* TiAl(101) on CaWO4(001) (scheelite structure): ML-r²SCAN+rVV10 with HSE06 band edges φ_Bn 0.98 eV
* Pt3Sn(111) deposited on La-terminated La2SiO5(010) (X1 oxyorthosilicate type): ML-r²SCAN+rVV10 with HSE06 band edges φ_Bn 3.12 eV
* NiAl(110) deposited on MgGa2O4(001) (spinel type): ML-r²SCAN+rVV10 with HSE06 band edges φ_Bn 1.26 eV
* Cu3Au(111) deposited on HfO2(100) (polar orthorhombic hafnia structure): ML-r²SCAN+rVV10 with HSE06 band edges φ_Bn 1.94 eV
* Cu3Au(111) deposited on ZrSiO4(100) (zircon type): ML-r²SCAN+rVV10 with HSE06 band edges φ_Bn 2.11 eV
* Sr(001) deposited on Ga2O3(01−12) (corundum structure): ML-r²SCAN+rVV10 with HSE06 band edges φ_Bn 0.30 eV
* Ir(001) on BeAl2O4(101) (olivine structure): ML-r²SCAN+rVV10 with HSE06 band edges φ_Bn 4.94 eV
* Os(0001) deposited on ZrO2(100) (polar orthorhombic hafnia structure): ML-r²SCAN+rVV10 with HSE06 band edges φ_Bn 1.98 eV
* Ir(001) deposited on YF3(010) (β-YF3 type): ML-r²SCAN+rVV10 with HSE06 band edges φ_Bn 4.53 eV
* K(110) deposited on LaOBr(001) (matlockite type): ML-r²SCAN+rVV10 with HSE06 band edges φ_Bn 0.28 eV
* Ga(010) deposited on BeAl2O4(101) (olivine type): ML-r²SCAN+rVV10 with HSE06 band edges φ_Bn 4.23 eV
* Ir(111) on Li2O(111) (antifluorite structure): ML-r²SCAN+rVV10 with HSE06 band edges φ_Bn 5.47 eV
* V(110) deposited on TeO2(101) (paratellurite type): ML-r²SCAN+rVV10 with HSE06 band edges φ_Bn 1.58 eV
* Ti(0001) on TiO2(101) (rutile structure): ML-r²SCAN+rVV10 with HSE06 band edges φ_Bn 0.38 eV
* CuAu(101) deposited on ZrSiO4(100) (zircon type): ML-r²SCAN+rVV10 with HSE06 band edges φ_Bn 2.21 eV
* Tl(0001) deposited on LiF(001) (rock salt type): ML-r²SCAN+rVV10 with HSE06 band edges φ_Bn 5.75 eV
* Ag(111) on YF3(001) (β-YF3 structure): ML-r²SCAN+rVV10 with HSE06 band edges φ_Bn 4.49 eV
* Y(0001) on CaMoO4(112) (scheelite structure): ML-r²SCAN+rVV10 with HSE06 band edges φ_Bn 0.54 eV
* Re(0001) on CaMoO4(112) (scheelite structure): ML-r²SCAN+rVV10 with HSE06 band edges φ_Bn 0.74 eV
* Fe(110) on MgO(110) (rock salt structure): ML-r²SCAN+rVV10 with HSE06 band edges φ_Bn 2.78 eV
* Zn(0001) deposited on CaWO4(112) (scheelite type): ML-r²SCAN+rVV10 with HSE06 band edges φ_Bn 1.18 eV
* CuAu(101) deposited on NaTaO3(001) (orthorhombic perovskite type): ML-r²SCAN+rVV10 with HSE06 band edges φ_Bn 0.45 eV
* Ag(001) deposited on SrMoO4(001) (scheelite type): ML-r²SCAN+rVV10 with HSE06 band edges φ_Bn 0.81 eV
* Pd(111) deposited on Ti-terminated CaTiO3(010) (orthorhombic perovskite type): ML-r²SCAN+rVV10 with HSE06 band edges φ_Bn 1.00 eV
* TiN(001) deposited on ZrO2(001) (tetragonal zirconia structure): ML-r²SCAN+rVV10 with HSE06 band edges φ_Bn 0.86 eV
* Cr(110) deposited on NaTaO3(120) (orthorhombic perovskite type): ML-r²SCAN+rVV10 with HSE06 band edges φ_Bn 0.00 eV
* Pt(111) deposited on MgCO3(10−14) (calcite type): ML-r²SCAN+rVV10 with HSE06 band edges φ_Bn 3.73 eV
* Ta(110) deposited on YF3(111) (β-YF3 type): ML-r²SCAN+rVV10 with HSE06 band edges φ_Bn 3.50 eV
* Tl(0001) deposited on Sr2TiO4(001) (K2NiF4 type): ML-r²SCAN+rVV10 with HSE06 band edges φ_Bn 0.93 eV
* Ta(110) deposited on CdF2(110) (fluorite type): ML-r²SCAN+rVV10 with HSE06 band edges φ_Bn -0.02 eV
* Ni(001) deposited on SnO2(110) (rutile type): ML-r²SCAN+rVV10 with HSE06 band edges φ_Bn -0.09 eV
* Ag(111) deposited on NaTaO3(120) (orthorhombic perovskite type): ML-r²SCAN+rVV10 with HSE06 band edges φ_Bn 0.12 eV